Values estimated by a neural network for materials that may not exist (not first-principles results).

Compound, Space group, Theory, Remark, Result
Sc3Al7GaP11, "I41/a, #88", ML-DFT (r2SCAN), -, estimated band gap 0.79 eV
K2CdCl4(001) surface, "Pnma, #62", ML-r2SCAN+rVV10, -, ionization potential 6.92 eV
Ag(001) in contact with CuAlO2(01−12), -, ML-r2SCAN+rVV10 with HSE06 band edges, -, electron barrier 1.45 eV
bilayer of Co3In2S6, -, ML-r2SCAN+rVV10, this method failed a lab check, work of separation 0.432 J/m²